# Properties predicted by machine learning for known or invented materials

Calculations on F$_{10}$Mg$_{3}$Rb$_{4}$ (space group I4/mmm, No. 139) with ML-r²SCAN yield an effective mass of holes of 9.6 m_e. Calculations on BrCa$_{10}$Cl$_{3}$O$_{18}$Ta$_{4}$ (space group P1, No. 1) with ML-r²SCAN yield an effective mass of holes of 9.3 m_e. Calculations on In2SnO5 (space group Pbcn) with ML-r2SCAN+rVV10 yield an effective mass of holes of 4.1 m_e. Calculations on MnSnI4 (space group P2/c) with ML-r2SCAN+U+rVV10 yield an effective mass of holes of 1.06 m_e. With ML-r2SCAN+U, we obtain for Y4V3PbO12 (space group P21) an effective mass of holes of 8.4 m_e. Calculations on CsGe$_{4}$KO$_{11}$Sn$_{4}$ (space group R$\bar{3}$m, No. 166) with ML-r2SCAN+rVV10 yield an effective mass of holes of 2.19 m_e. Calculations on Au2S3 (space group C2/c) with ML-r2SCAN+rVV10 yield an effective mass of holes of 0.91 m_e. Calculations on BaCe2ZnN4 (space group Cmcm) with ML-r²SCAN yield an effective mass of holes of 1.74 m_e.